# Approximate values from a learned model for known or invented materials (not calculations)

When Fm-3m Au(111) on I4/mmm OsAl2(001) is calculated with ML-r2SCAN+rVV10 with HSE06 band edges (remark: this method failed a lab check), the hole barrier is 0.43 eV. When the Ta2B (001)/BeS (110) interface, coincidence cell 2 is calculated with ML-r2SCAN+rVV10 with HSE06 band edges (remark: this method failed a lab check), the hole barrier is 2.85 eV. We ran ML-r2SCAN+rVV10 with HSE06 band edges on the CuS2 (110)/Gd2O3 (110) interface (remark: this method failed a lab check; 4f levels left out) and found that its hole barrier is 2.20 eV. We ran ML-r2SCAN+rVV10 with HSE06 band edges on Cmcm Zr3AlN(001) on C2/c BiVO4(010) (remark: this method failed a lab check) and found that its hole barrier is 2.88 eV. We ran ML-r2SCAN+rVV10 with HSE06 band edges on the Ni2Ge (101)/rhombohedral InSe (0001) interface (remark: this method failed a lab check) and found that its hole barrier is 1.08 eV. We ran ML-r2SCAN+rVV10 with HSE06 band edges on the Au (111)/Cu2SiS3 (010) interface (remark: this method failed a lab check) and found that its hole barrier is 0.89 eV. We ran ML-r2SCAN+rVV10 with HSE06 band edges on the Mo (110)/RhF3 (01-12) interface (remark: this method failed a lab check) and found that its hole barrier is 1.71 eV. When P63/mmc Ti2AlC(0001) on P-4m2 InGaSb2(001) [zincblende (100)] is calculated with ML-r2SCAN+rVV10 with HSE06 band edges (remark: this method failed a lab check), the hole barrier is 0.10 eV. When P63/mcm Zr5Ge3(10-10) on Fm-3m MgO(100) is calculated with ML-r2SCAN+rVV10 with HSE06 band edges (remark: this method failed a lab check), the hole barrier is 4.61 eV. We ran ML-r2SCAN+rVV10 with HSE06 band edges on the PrMg (110)/ZnSnF6 (01-12) interface (remark: this method failed a lab check; 4f levels left out) and found that its hole barrier is 6.19 eV. When P63/mmc Ti(10-10) on Pnnm InS(010) is calculated with ML-r2SCAN+rVV10 with HSE06 band edges (remark: this method failed a lab check), the hole barrier is 1.09 eV. We ran ML-r2SCAN+rVV10 with HSE06 band edges on the LaRh2 (110)/Sb2Te3 (0001) interface (remark: this method failed a lab check) and found that its hole barrier is 0.18 eV.